Calculated results with some random noise added

| Formula | Symmetry | Case | Method | Remark | Result |
|---|---|---|---|---|---|
| zinc-blende BAs | - | As on B's site next to As on B's site | approximate HSE06 | - | binding energy (positive if they attract) (As_B(+1) + As_B(+2) → As_B–As_B(+3)) -0.92 eV |
| monoclinic ZrO2 | - | F interstitial and Mg on the Zr sublattice side by side | approximate HSE06 | Mg_Zr–F_i(-1) can rearrange into a lower defect; Mg_Zr–F_i can rearrange into a lower defect; the host may rearrange around F_i(0); F_i can rearrange into a lower defect | binding energy, neutral complex from neutral partners 1.08 eV |
| wurtzite GaN | P63mc | complex of an extra F atom between lattice sites and the Mg_Ga substitutional defect at nearest-neighbour separation | approximate HSE06 | Mg_Ga–F_i can rearrange into a lower defect; F_i can rearrange into a lower defect | binding energy (positive if they attract) (Fermi level at the conduction band's bottom) -0.16 eV |
| polar orthorhombic HfO2 | - | nearest-neighbour pair of La on the Hf sublattice and substitutional C on the O site | approximate HSE06 | - | binding energy with pair and constituents neutral 2.88 eV |
| wurtzite AlN | - | calcium replacing an aluminum atom beside calcium replacing an aluminum atom | approximate HSE06 | - | pair binding energy at total charge 0 0.24 eV |
| quartz (SiO2) | P3221 | single B atom replacing Si in the first coordination shell of B substituting for Si | approximate HSE06 | - | energy gain upon B_Si(-1) + B_Si(0) → B_Si–B_Si(-1) 1.08 eV |
| CuAu-I ordered InGaAs2 | P-4m2 | Si-on-Ga substitution immediately neighbouring Si substituting for Ga, an ordered alloy | approximate HSE06 | Si_Ga–Si_Ga(+2) can rearrange into a lower defect | stabilization energy of the pair in Si_Ga(+1) + Si_Ga(+1) → Si_Ga–Si_Ga(+2) -0.23 eV |
| C | Fd-3m | one H atom in an interstitial position paired with Be on the C sublattice at nearest-neighbour distance | approximate HSE06 | - | binding energy (positive if they attract) (between neutral defects) 4.1 eV |
| α-Al2O3 | - | substitutional nitrogen on the oxygen sublattice paired with zirconium in place of one aluminum atom | approximate HSE06 | - | binding energy of the pair in charge state -2 -0.82 eV |
| 4H-SiC | - | O-on-C substitution in the first coordination shell of P substituting for Si | approximate HSE06 | - | complex binding energy for total charge +2 -0.27 eV |
| silicon | - | substitutional Se on the Si site and an extra Cl atom between lattice sites side by side | approximate HSE06 | - | binding energy (positive if they attract) (Se_Si(0) + Cl_i(+1) → Se_Si–Cl_i(+1)) 1.98 eV |
| HfZrO4 | Pc | single Sr atom replacing Hf paired with one Mg atom in place of a host Hf atom at nearest-neighbour distance, an ordered alloy | approximate HSE06 | the host may rearrange around Mg_Hf–Sr_Hf(+2); the host may rearrange around Mg_Hf(+1); a lower state of Mg_Hf(+1) may be missing; the host may rearrange around Sr_Hf(+1) | complex binding energy, Mg_Hf(+1) + Sr_Hf(+1) → Mg_Hf–Sr_Hf(+2) 1.06 eV |